crystal	symmetry	case	method	remark	result
PdBi₂/monolayer α-In₂Se₃ (octahedral In down) junction	-	-	ML-r²SCAN+rVV10 with HSE06 band edges	this method failed a lab check	ΦBn -0.50 eV
In₂AlAsSe₂S	Cm, monoclinic	-	ML-r²SCAN+rVV10	without LO-TO splitting	highest-frequency Γ mode without LO–TO splitting 459 cm⁻¹
GaN (101̄0) with a ZrCr₂ overlayer	-	-	ML-r²SCAN with HSE06 band edges	this method failed a lab check	ΦBn 0.83 eV
amorphous In43Sn35Mg22 oxide	-	-	ML-r²SCAN+rVV10	a learned potential made the glass	dens. 6.19 g/cm3
Ba₃Sr₄CeSi₈	Pmma, orthorhombic	-	ML-r2SCAN	-	Drude plasma frequency 1.36 eV
CaTi(SO₄)₃	R3c, rhombohedral	(0001) surface	ML-r2SCAN	-	surface energy 0.63 J m-2
MgSbPO₆	P3̄1c, trigonal	T/K = 300	ML-r2SCAN	-	lattice thermal conductivity without isotope scattering 12.6 W/mK
Ir	Fm3̄m, cubic	dilute Bi solute	ML-r2SCAN	-	solution enthalpy referenced to the pure solute element 2.98 eV
In0.75Ga0.25P/HgTe on InP(001)	-	-	ML-HSE06 + SOC	this method failed a lab check	conduction band lineup (HgTe measured from In₀.₇₅Ga₀.₂₅P) -0.42 eV
trigonal Ti₂O (011̄1)/trigonal SiO₂ (011̄1) interface	-	-	ML-r²SCAN+rVV10 with HSE06 band edges	this method failed a lab check	ΦBn 2.62 eV
Sc (0001)/NbN (110) (rock salt structure) interface	-	-	ML-r²SCAN+rVV10	this method failed a lab check	W_sep 4.24 J m-2
Nb6CrRu5	Cmmm	-	ML-r2SCAN	-	Drude plasma frequency 3.93 eV
Zr	P63/mmc	dilute Ti solute	ML-r2SCAN	-	solution enthalpy referenced to the pure solute element 0.26 eV
CaYMg₄	F4̄3m, cubic	-	ML-r2SCAN	-	E_f -0.09 eV per atom
Sr₆SnO₈	P6̄m2, hexagonal	-	ML-r²SCAN, quasi-harmonic to first order	-	direction-averaged linear expansion coefficient αL(300 K) computed with the r2SCAN functional 11.4 ppm/°C
bcc V (110)/rhombohedral RbSmS₂ (101̄4) interface	-	-	ML-r²SCAN+rVV10 with HSE06 band edges	this method failed a lab check; 4f levels left out	ΦBn 0.24 eV